Estimates, from a fitted model

Table 1. Selected properties of YbO3. ML-estimated band gap E_g: 3.44 eV
Table 1. Selected properties of Ag1.96Cu0.04CdSiTe4 (I-42m, #121). ML-estimated band gap E_g: 0.83 eV